Crystal; Functional; Remark; n-type Schottky barrier [eV]
interface between ScSb and Si(110); ML-r2SCAN with HSE06 band edges; this method failed a lab check; 0.5